Surrogate-model predictions

ML-predicted r²SCAN run on HfO₂ (hafnium dioxide) [P2₁/c], diffusion of interstitial Si, monoclinic, 2+ charge state finished: migration barrier = 2.67 eV
ML-estimated HSE06 run on Y₃Al₅O₁₂ (yttrium aluminum garnet) [Ia3̄d], diffusion of interstitial Hf, garnet, 4+ charge state finished: migration barrier = 1.75 eV
ML-predicted HSE06 run on ZrO₂ (zirconium oxide) [P2₁/c], diffusion of interstitial N, monoclinic, 1+ charge state finished: migration barrier = 2.6 eV
estimated HSE06 run on In2O3 [Ia-3], Si migration by the interstitial mechanism, bixbyite, charge +2 finished: migration barrier = 1.57 eV
ML-predicted r²SCAN run on GaN [P63mc], F migration by the vacancy mechanism, wurtzite, on N's site, paired with a vacancy of N, charge +1 finished: migration barrier = 3.78 eV
ML-predicted r²SCAN run on La₂O₃ (lanthanum(III) oxide) [P3̄m1], O-vacancy-assisted migration of O-site Te, hexagonal, 2- charge state finished: migration barrier = 2.46 eV
ML-HSE06 run on SiC (carborundum) [P6₃mc], Si-vacancy-assisted migration of Si-site Fe, 4H, neutral charge state finished: migration barrier = 5.11 eV